Neural-network predictions for known or invented materials (not simulated directly):

ML-r2SCAN+rVV10 predicts that a-Si-C-H-O (18 at.% C, 9 at.% H and 5 at.% O, balance Si, 2.374 g/cc) (remark: a learned potential made the glass) has an elastic modulus (E) of 130 GPa.
ML-r2SCAN+rVV10 gives a-S-Ge-Si (24 at.% Ge and 11 at.% Si, balance S) (remark: a learned potential made the glass) an elastic modulus (E) of 15.9 GPa.
ML-DFT-r2SCAN gives amorphous Si38Ca44Ga18 (remark: a learned potential made the glass; the modulus is about 15% above a fully relaxed glass's) an elastic modulus (E) of 51.8 GPa.
ML-r2SCAN+rVV10 gives a-Si-H-Ni-O (19 at.% H, 8 at.% Ni and 5 at.% O, balance Si, 2.380 g/cc) (remark: a learned potential made the glass) an elastic modulus (E) of 106 GPa.